Surrogate-model predictions

| compound | functional | remark | result |
|---|---|---|---|
| face-centered cubic Ag(100) with an orthorhombic Y3Ge4(001) overlayer | ML-r²SCAN+rVV10 | - | work of interfacial separation 1.63 J m⁻² |
| rock-salt GdSb(100) with a monoclinic Ni3Sn4(001) overlayer | ML-r²SCAN+rVV10 | - | work of interfacial separation 1.49 J m⁻² |
| A15 Nb3Au(100) with a hexagonal ScB2(11-20) overlayer | ML-r²SCAN+rVV10 | - | work of interfacial separation 4.62 J m⁻² |
| tetragonal AlInP2(112) [zincblende (110)] with a cubic GaP(110) overlayer | ML-r²SCAN+rVV10 | - | work of interfacial separation 2 J m⁻² |
| Fd-3m CoCr2O4(110) on Pm-3m CsAu(110) | ML-r²SCAN+rVV10 | - | work of interfacial separation 1.11 J m⁻² |
| orthorhombic Na2S5(001) with a cubic antiperovskite K3AuO(110) overlayer | ML-r²SCAN+rVV10 | - | work of interfacial separation 0.72 J m⁻² |
| F-43m NiMnSb(100) on I41/amd Mg2NF(001) | ML-r²SCAN+rVV10 | this method failed a lab check: work of separation | work of interfacial separation 2.09 J m⁻² |
| rhombohedral ZnPdF6(0001) with a rhombohedral RbTbSe2(10-14) overlayer | ML-r²SCAN+rVV10 | - | work of interfacial separation 1.24 J m⁻² |
| hexagonal Co(0001) with an antiperovskite Ti3InN(100) overlayer | ML-r²SCAN+rVV10 | - | work of interfacial separation 4.12 J m⁻² |
| α2-Ti3Al(0001) with a cubic LaMg(111) overlayer | ML-r²SCAN+rVV10 | - | work of interfacial separation 2.4 J m⁻² |
| rhombohedral RbDyO2(10-11) with a rhombohedral RbHoO2(10-11) overlayer | ML-r²SCAN+rVV10 | - | work of interfacial separation 1.68 J m⁻² |
| NiAl(110) on top of Zr-terminated ZrB2(0001) | ML-r²SCAN+rVV10 | this method has passed no lab check, and failed one on pairs that react | work of separation (WoS) 4.08 J m⁻² |
| antiperovskite Na3OCl(100) with an α-Ti3AlC2(0001) overlayer | ML-r²SCAN+rVV10 | this method failed a lab check: work of separation | work of interfacial separation 2.68 J m⁻² |
| cubic TiIr3(100) with a hexagonal LaZn5(0001) overlayer | ML-r²SCAN+rVV10 | - | work of interfacial separation 4.55 J m⁻² |
| tetragonal NiSi3P4(102) with an orthorhombic BiVO4(010) overlayer | ML-r²SCAN+rVV10 | - | work of interfacial separation 0.78 J m⁻² |
| hexagonal VP(10-10) with a tetragonal ZrS(001) overlayer | ML-r²SCAN+rVV10 | - | work of interfacial separation 0.69 J m⁻² |
| WC-type MoP(10-11) with a rutile IrO2(100) overlayer | ML-r²SCAN+rVV10 | - | work of interfacial separation 3.51 J m⁻² |
| P-4m2 CdZnTe2(112) [zincblende (110)] on I-42d AgAlSe2(101) | ML-r²SCAN+rVV10 | - | work of interfacial separation 0.53 J m⁻² |
| cubic Co2MnSi(111) with a cubic LaCd(100) overlayer | ML-r²SCAN+rVV10 | - | work of interfacial separation 3.43 J m⁻² |
| P213 RhSi(111) on P63/mmc Zr(0001) | ML-r²SCAN+rVV10 | - | work of interfacial separation 4.73 J m⁻² |
| Pmc21 AlGaN2(100) [wurtzite (11-20)] on Cmcm MgTi2O5(001) | ML-r²SCAN+rVV10 | - | work of interfacial separation 1.51 J m⁻² |
| trigonal BaMg2Bi2(10-11) with a CrB-type NiB(110) overlayer | ML-r²SCAN+rVV10 | this method failed a lab check: work of separation | work of interfacial separation 1.68 J m⁻² |
| tetragonal AgGaSe2(101) with a hexagonal NbB2(0001) overlayer | ML-r²SCAN+rVV10 | this method failed a lab check: work of separation | work of interfacial separation 2.7 J m⁻² |
| hexagonal MoC(11-20) with a fcc Pd(100) overlayer | ML-r²SCAN+rVV10 | - | work of interfacial separation 4.6 J m⁻² |
| rhombohedral RbHoS2(0001) with an orthorhombic Mo2C(101) overlayer | ML-r²SCAN+rVV10 | this method failed a lab check: work of separation | work of interfacial separation 0.5 J m⁻² |
| Pm-3m ZrIr3(100) on F-43m ZrCoBi(100) | ML-r²SCAN+rVV10 | this method failed a lab check: work of separation | work of interfacial separation 3.94 J m⁻² |
| cubic Rb2S(110) with a tetragonal AlInP2(001) [zincblende (100)] overlayer | ML-r²SCAN+rVV10 | - | work of interfacial separation 0.77 J m⁻² |
| cubic GeTe(100) with a rhombohedral B6P(0001) overlayer | ML-r²SCAN+rVV10 | - | work of interfacial separation 2.25 J m⁻² |
| NaCl-type HoS(100) with a rock-salt TbAs(100) overlayer | ML-r²SCAN+rVV10 | - | work of interfacial separation 0.95 J m⁻² |
| rhombohedral Ti2O3(0001) with a cubic LaSe(100) overlayer | ML-r²SCAN+rVV10 | - | work of interfacial separation 1.58 J m⁻² |
| Im-3m Cr(100) on Cmcm NbB(001) | ML-r²SCAN+rVV10 | - | work of interfacial separation 4.33 J m⁻² |
| cubic RbHgF3(110) with a tetragonal TaTe4(100) overlayer | ML-r²SCAN+rVV10 | this method failed a lab check: work of separation | work of interfacial separation 0.39 J m⁻² |